Surrogate-model predictions.

| Compound | Symmetry | Case | Method | Remark | Result |
|---|---|---|---|---|---|
| Si16 Ta7 W1 | P222 | - | ML-r2SCAN meta-GGA | - | plasma frequency 2.78 eV |
| cubic NiAl(110) on a tetragonal TaAs(001) substrate, coincidence cell 2 | - | - | ML-r2SCAN+rVV10 | this method failed a lab check | work of separation W_sep 4.07 J/m2 |
| amorphous ZrO2-Bi2O3-Nb2O5-TeO2 (molar ratio 62.3:22.7:7.1:7.8) | - | - | ML-r2SCAN+rVV10 | a learned potential made the glass | Young modulus 81 GPa |
| Ga1 H4 Ir1 N1 O4 | Pna21 | - | ML-G0W0 with spin-orbit coupling | - | predicted energy band gap 2.93 eV |
| Li2 Si1 Te3 | P-1 | vacant Te site | ML-r2SCAN+rVV10 with HSE06 band edges | further charges may be stable | ε(0/−1) − E_v 1.87 eV |
| N3Cu | R-3m | - | ML-r2SCAN meta-GGA | - | elastic shear modulus 15.4 GPa |
| Ce1 Cs2 La1 Se5 Si1 | R-3m | Cs–Ce antisite pair, charge: 0 | ML-r2SCAN+rVV10 | - | defect formation energy E_form of a closely spaced antisite pair 2.16 eV |
| amorphous SiN1.632 (2.391 g/cc) | - | - | ML-r2SCAN+rVV10 | a learned potential made the glass | Young modulus 276 GPa |
| ML Sb2Te3 in contact with IrO2(110) | - | - | ML-r2SCAN+rVV10 | - | unrelaxed work of adhesion 1.44 J/m2 |
| Ge1 H2 K1 | P1 | (01-1)-oriented surface | ML-r2SCAN meta-GGA | - | E_surf 0.18 J/m2 |
| Cd7 Hg1 Te8 | F-43m | La dopant on a Hg site | ML-HSE06 hybrid DFT | further charges may be stable | ε(+1/0) − E_v 1.28 eV |
| Nb5 P3 | C2/m | - | ML-r2SCAN meta-GGA | - | plasma frequency 2.81 eV |
| LaO(NO3) | Aem2 | - | ML-r2SCAN+U+rVV10 | - | bulk modulus K 59 GPa |
| amorphous SiO2/HfO2 with a mixed-oxide dipole layer (75% Pr, 25% Dy) | - | - | ML-r2SCAN meta-GGA | a learned potential made the glass; this method failed a lab check; the HfO2 is largely crystalline | change in threshold voltage -0.564 V |
| Mg6Re5Pd2O24 | R3 | - | ML-r2SCAN meta-GGA | - | elastic shear modulus 55 GPa |
| Bi1 Nb2 O7 | P63/mmc | (11-20)-oriented surface | ML-r2SCAN+rVV10 | - | work function Φ 6.31 eV |